A fitted model's guesses.

ML-r²SCAN+rVV10 predicts that the Cr(110)/spinel-structured ZnAl$_2$O$_4$(001) interface (remark: this method failed a lab check) has an equilibrium wetting angle θ$_{eq}$ of 122 degrees.
ML-r²SCAN+rVV10 gives Ce4As3 [I-43d] a ρ$_0$ × λ of 64.5 ×10⁻¹⁶ Ω m².
ML-r²SCAN and HSE06 gives Cs2Ge2P4Ir2S17 [Imm2] a phonon contribution to the static permittivity of 2.33.
ML-r2SCAN predicts that OsIr$_2$Ga [#221] has an intensity reflection coefficient at 450 nm of 60.1 %.
ML-r2SCAN predicts that MgMnAsS$_4$ [#74] has a magnetization of 0.299 T.
ML-r2SCAN predicts that Al$_3$O$_4$Br [#15] (T = 300 K) has a 100 × κ$_C$/(κ$_P$ + κ$_C$) of 3.7.
ML-r2SCAN gives Cr$_3$Pd$_{12}$In [#123] a longitudinal acoustic velocity of 4.72 km s⁻¹.
ML-r2SCAN predicts that Ba$_4$Au$_3$Al [#139] has a real relative permittivity (n² − k²) at 633 nm of -4.3.